A machine-learned model estimated all of the following values to approximate the stated functional; they are not calculations or measurements. Some random noise has been added.

If you need the complex binding energy (sum of the two neutral formation energies minus that of the neutral pair) for the O monovacancy and one Mn atom in an interstitial position in adjacent positions in the HfO2 (Pca21) lattice, ML-HSE06 gives 1.6 eV.
With ML-HSE06, the pairing energy (isolated neutral defects minus neutral pair, positive if bound) for wurtzite BeO containing N on the O sublattice and a single H interstitial as nearest neighbours is about 6.3 eV.
[ML-HSE06] The defect-pair binding energy (all species neutral, positive for attraction) for bulk 2H-WS2 containing Si at a site normally held by S and the As_S substitutional defect as nearest neighbours is 0.6 eV.
System: a pair of adjacent defects in SnO2 comprising the Pt interstitial and the Ga-on-Sn substitution; functional: ML-HSE06; pairing energy (isolated neutral defects minus neutral pair, positive if bound): 3.73 eV.
Result for a pair of adjacent defects in rock-salt MgO comprising the Li-on-Mg substitution and Br occupying one O site, ML-HSE06 level, neutral binding energy (referenced to the two isolated neutral defects, positive if pairing is favoured): about 5.9 eV.
For an interstitial H atom adjacent to In at a site normally held by Ga in wurtzite GaN, the neutral-state binding energy expected from ML-HSE06 is 1.35 eV.
Next is monolayer MoSe2 containing a single Cu adatom and Bi at a site normally held by Se as nearest neighbours (remark: all defects neutral), where ML-HSE06 puts the binding energy at about 1.1 eV.
Within the ML-HSE06 approximation, the neutral-state binding energy for an extra Zn atom between lattice sites and a single P atom replacing O side by side in SnO takes the value 1.3 eV.
With the ML-HSE06 functional, the pair binding strength (energy by which the neutral pair lies below its separate neutral constituents) for a defect pair in 4H-SiC with one N atom in an interstitial position next to an extra Zr atom between lattice sites works out to 3.8 eV.
The complex binding energy (sum of the two neutral formation energies minus that of the neutral pair) for substitutional In on the Si site and an extra F atom between lattice sites side by side in HfSiO4 (I41/amd), according to ML-HSE06, is about 1.31 eV.
We report the ML-HSE06 pair binding energy (neutral charge states, negative if unbound) for N on the Te sublattice and Sr on the Cd sublattice side by side in CdTe (F-43m) as 1.1 eV.
In the case of zinc-blende GaSb with Si on the Sb sublattice sitting right next to one Si atom in place of a host Sb atom, the binding energy (separated minus paired, all defects neutral) from ML-HSE06 is 0.14 eV.
